Estimated by a model fitted to DFT

When an As_Si substitution next to Ru at a Ge site in zinc-blende SiGe (F-43m) (an ordered alloy) is calculated with ML-estimated HSE06, the neutral binding energy is 0.84 eV. We ran ML-HSE06 on one Lu atom in place of a host Zr atom with substitutional Al on the Si site as its nearest neighbour in zircon, ZrSiO4 and found that its stabilization energy of the pair in Al_Si(-1) + Lu_Zr(-1) → Al_Si–Lu_Zr(-2) is -0.38 eV. When a nearest-neighbor pair of interstitial C and S at an O site in alpha-quartz SiO2 (P3221) is calculated with ML-HSE06, the binding energy (positive if they attract) (S_O(0) + C_i(0) → S_O–C_i(0)) is 1.07 eV. When substitutional P on the Zn sublattice beside substitutional La on the Zn sublattice in InGaZnO4 (P2/m) (an ordered alloy) is calculated with ML-HSE06, the binding energy of the +4 complex is -0.66 eV. When one Fe atom in an interstitial position adjacent to interstitial Ni in wurtzite ZnO (P63mc) is calculated with surrogate HSE06, the reaction energy gain for Fe_i(+2) + Ni_i(+2) → Fe_i–Ni_i(+4) is -1.51 eV. When C replacing an O atom beside As at an O site in β-Ga2O3 (C2/m) is calculated with surrogate HSE06, the binding energy (positive if they attract) (As_O(+3) + C_O(+4) → As_O–C_O(+7)) is -1.93 eV. We ran ML-HSE06 on a vacancy of O next to interstitial Cr in rutile SnO2 (P42/mnm) and found that its binding energy of the pair in charge state +5 is -1.69 eV. We ran ML-estimated HSE06 on a nearest-neighbor pair of interstitial Mn and interstitial Li in diamond cubic Si and found that its equilibrium binding energy at mid-gap is -0.04 eV.